Machine-learning estimates, not calculations

- α-quartz SiO2, Fe_Si-P_Si complex: ML-predicted HSE06 charge-neutral pair binding energy 5.52 eV
- anatase TiO2 [I41/amd], Fe_Ti substitutional defect in the first coordination shell of Mg substituting for Ti: surrogate HSE06 (remark: shallow levels aren't counted) ε(+2/+1) above the valence band maximum 0.74 eV